Values estimated by a neural network for real and hypothetical materials (not simulated directly):

amorphous Bi<sub>2</sub>O<sub>3</sub>-doped B<sub>2</sub>O<sub>3</sub> (16 mol% Bi<sub>2</sub>O<sub>3</sub>) | ML-r2SCAN+rVV10 (remark: a learned potential made the glass) | mean bond length 1.639 Å
amorphous Si37Te18Se45 | ML-r2SCAN+rVV10 (remark: a learned potential made the glass) | mean bond length 2.363 Å
amorphous As10Se90 | ML-r2SCAN+rVV10 (remark: a learned potential made the glass) | mean bond length 2.375 Å
amorphous Se<sub>65</sub>S<sub>19</sub>Al<sub>16</sub> | ML-r2SCAN+rVV10 (remark: a learned potential made the glass) | mean bond length 2.306 Å
Fe<sub>81</sub>B<sub>15</sub>Zr<sub>4</sub> glass | ML-r2SCAN meta-GGA (remark: a learned potential made the glass) | mean bond length 2.531 Å
amorphous Ge<sub>52</sub>Se<sub>44</sub>Sb<sub>4</sub> | ML-r2SCAN+rVV10 (remark: a learned potential made the glass) | mean bond length 2.500 Å
W<sub>59</sub>Fe<sub>37</sub>Ir<sub>4</sub> glass | ML-r2SCAN meta-GGA (remark: a learned potential made the glass) | mean bond length 2.760 Å
amorphous SiO<sub>2</sub>-HfO<sub>2</sub>-Al<sub>2</sub>O<sub>3</sub> (molar ratio 58.2:36:5.8) | ML-r2SCAN+rVV10 (remark: a learned potential made the glass) | mean bond length 1.835 Å
amorphous SiO<sub>2</sub>-TiO<sub>2</sub>-HfO<sub>2</sub> (36 mol% TiO<sub>2</sub> and 24 mol% HfO<sub>2</sub>, balance SiO<sub>2</sub>) | ML-r2SCAN+rVV10 (remark: a learned potential made the glass) | mean bond length 1.867 Å
amorphous Lu<sub>2</sub>O<sub>3</sub>-SiO<sub>2</sub>-SnO<sub>2</sub> (molar ratio 32.5:45:22.5) | ML-r2SCAN+rVV10 (remark: a learned potential made the glass) | mean bond length 2.059 Å
amorphous Al<sub>2</sub>O<sub>3</sub>-TiO<sub>2</sub> (molar ratio 39.9:60.1) | ML-r2SCAN+rVV10 (remark: a learned potential made the glass) | mean bond length 1.875 Å
amorphous Ta<sub>2</sub>O<sub>5</sub>-SiO<sub>2</sub>-HfO<sub>2</sub> (molar ratio 37:50.7:12.3) | ML-r2SCAN+rVV10 (remark: a learned potential made the glass) | mean bond length 1.856 Å
amorphous Ge<sub>48</sub>Sb<sub>22</sub>Te<sub>20</sub>Se<sub>10</sub> | ML-r2SCAN+rVV10 (remark: a learned potential made the glass) | mean bond length 2.632 Å
amorphous Bi46S44Si10 oxide | ML-r2SCAN+rVV10 (remark: a learned potential made the glass) | mean bond length 2.015 Å
amorphous Si<sub>0.5</sub>C<sub>0.5</sub> (2.413 g/cc) | ML-r2SCAN+rVV10 (remark: a learned potential made the glass) | mean bond length 1.939 Å
amorphous SnO<sub>2</sub>-Ga<sub>2</sub>O<sub>3</sub>-MgO (molar ratio 75:19:6) | ML-r2SCAN+rVV10 (remark: a learned potential made the glass) | mean bond length 2.022 Å
amorphous Ga<sub>62</sub>Ge<sub>20</sub>P<sub>13</sub>Se<sub>5</sub> | ML-r2SCAN+rVV10 (remark: a learned potential made the glass) | mean bond length 2.501 Å
amorphous Ge<sub>36</sub>Se<sub>26</sub>S<sub>22</sub>Si<sub>16</sub> | ML-r2SCAN+rVV10 (remark: a learned potential made the glass) | mean bond length 2.363 Å
amorphous Te<sub>55</sub>Si<sub>25</sub>As<sub>20</sub> | ML-r2SCAN+rVV10 (remark: a learned potential made the glass) | mean bond length 2.546 Å
amorphous GeO<sub>2</sub>-P<sub>2</sub>O<sub>5</sub> (molar ratio 96.9:3.1) | ML-r2SCAN+rVV10 (remark: a learned potential made the glass) | mean bond length 1.739 Å
amorphous Ge31In10Sb31B28 | ML-r2SCAN+rVV10 (remark: a learned potential made the glass) | mean bond length 2.534 Å
Co<sub>77</sub>B<sub>19</sub>Ni<sub>4</sub> glass | ML-r2SCAN meta-GGA (remark: a learned potential made the glass) | mean bond length 2.406 Å
amorphous S<sub>49</sub>Se<sub>40</sub>Ge<sub>11</sub> | ML-r2SCAN+rVV10 (remark: a learned potential made the glass) | mean bond length 2.241 Å
amorphous ZnO-P<sub>2</sub>O<sub>5</sub>-SnO<sub>2</sub>-SiO<sub>2</sub> (molar ratio 65.9:11.7:16.8:5.6) | ML-r2SCAN+rVV10 (remark: a learned potential made the glass) | mean bond length 1.911 Å
amorphous SiO<sub>2</sub>-GeO<sub>2</sub>-TiO<sub>2</sub> (25 mol% GeO<sub>2</sub> and 25 mol% TiO<sub>2</sub>, balance SiO<sub>2</sub>) | ML-r2SCAN+rVV10 (remark: a learned potential made the glass) | mean bond length 1.704 Å
Fe<sub>68</sub>B<sub>27</sub>Si<sub>5</sub> glass | ML-r2SCAN meta-GGA (remark: a learned potential made the glass) | mean bond length 2.423 Å
amorphous TiO<sub>2</sub>-Nb<sub>2</sub>O<sub>5</sub>-ZrO<sub>2</sub> (molar ratio 59:28.2:12.8) | ML-r2SCAN+rVV10 (remark: a learned potential made the glass) | mean bond length 1.972 Å
amorphous Co54Zr35B11 | ML-r2SCAN meta-GGA (remark: a learned potential made the glass) | mean bond length 2.698 Å
amorphous Si<sub>0.23</sub>C<sub>0.7</sub>H<sub>0.07</sub> (2.632 g/cc) | ML-r2SCAN+rVV10 (remark: a learned potential made the glass) | mean bond length 1.713 Å
amorphous SnO<sub>2</sub>-ZnO-MgO (molar ratio 37:36:27) | ML-r2SCAN+rVV10 (remark: a learned potential made the glass) | mean bond length 2.037 Å
amorphous Si77N18C5 at 2.341 g/cm³ | ML-r2SCAN+rVV10 (remark: a learned potential made the glass) | mean bond length 2.164 Å
amorphous Zr<sub>0.42</sub>Hf<sub>0.39</sub>Al<sub>0.19</sub>O<sub>1.61</sub>N<sub>0.2</sub> | ML-r2SCAN+rVV10 (remark: a learned potential made the glass) | mean bond length 2.084 Å